Estimated by a model fitted to DFT

{"formula": "zinc-blende AlAs", "case": "Mo_Al–V_Al pair carrying total charge 0", "xc": "ML-estimated r2SCAN", "migration barrier [eV]": 2.1}
{"formula": "garnet Y3Al5O12", "case": "interstitial W in charge state 0", "xc": "ML-estimated HSE06", "activation energy for migration [eV]": 1.26}
{"formula": "zinc-blende CdTe", "case": "Re interstitial [+1]", "xc": "estimated HSE06", "activation energy for migration [eV]": 0.99}
{"formula": "ZnTe", "sg": "F-43m", "case": "Nb hopping via vacancies, zinc-blende, on Zn's site, paired with a vacancy of Zn, charge 0", "xc": "estimated r2SCAN", "migration energy [eV]": 1.49}
{"formula": "TiO2", "sg": "P42/mnm", "case": "P(Ti) diffusing via V(Ti) in charge state -3, rutile", "xc": "ML-r2SCAN", "energy barrier for diffusion (excluding formation) [eV]": 1.96}
{"formula": "La2O3", "sg": "P-3m1", "case": "vacancy-mediated C_O (V_O partner) in the +2 charge state, hexagonal", "xc": "surrogate r2SCAN", "migration energy [eV]": 1.11}
{"formula": "YOF", "case": "Ti_Y–V_Y pair carrying total charge -2, rhombohedral", "xc": "estimated r2SCAN", "migration barrier [eV]": 3.12}
{"formula": "Cu2O", "case": "0 state of interstitial Pt, cuprite", "xc": "surrogate r2SCAN", "migration barrier [eV]": 0.83}
{"formula": "rock-salt MgO", "case": "Bi interstitial carrying total charge +5", "xc": "ML-predicted r2SCAN", "energy barrier for diffusion (excluding formation) [eV]": 3.93}
{"formula": "Al2O3", "case": "+1 state of Br(O) diffusing via V(O), corundum", "xc": "surrogate HSE06", "migration barrier [eV]": 4.69}
{"formula": "Ge", "case": "interstitial Pd atom, q = +2, diamond-cubic", "xc": "ML-estimated r2SCAN", "hopping barrier for long-range diffusion [eV]": 0.39}
{"formula": "GaP", "sg": "F-43m", "case": "Li migration by the vacancy mechanism, zinc-blende, on Ga's site, paired with a vacancy of Ga, charge -5", "xc": "ML-estimated r2SCAN", "energy barrier for diffusion (excluding formation) [eV]": 1.86}